These calculated values have been blurred a little, so none is exact

* monoclinic HfO$_2$ [P2$_1$/c], $\mathrm{Mg_{Hf}}$-$\mathrm{Sr_{Hf}}$: approximate hybrid DFT (HSE06) (remark: the host may rearrange around Mg_Hf–Sr_Hf(-2)) binding energy (positive if they attract) (Mg_Hf(0) + Sr_Hf(-2) → Mg_Hf–Sr_Hf(-2)) 1.18 eV